Approximate values from a learned model for real and hypothetical materials (not simulated directly).

CaRh2O4 (space group P-3m1) | ML-HSE06 hybrid DFT | estimated band gap 2.9 eV
Rb4Cr2Bi2S9 (space group P-1) | ML-DD-RSH-CAM with spin-orbit coupling | estimated band gap 1.9 eV
Rb2MgH4 (space group I-43m) | ML-HSE06 hybrid DFT | estimated band gap 4.7 eV
Ti15In3P4I2N6 (space group R3m) | ML-HSE06 hybrid DFT | estimated band gap 0.0 eV